Machine-learning estimates for real and hypothetical materials.

## interface between V (110) and Nb-terminated aluminium diboride-structured NbB₂ (0001)
ML-r2SCAN+rVV10 results
remark: this method failed a lab check
separation work: 5.45 J/m2

## La₁₄AsPCl₂₄ (R3m)
ML-r2SCAN+rVV10 results
average electron effective mass: 2.9 m0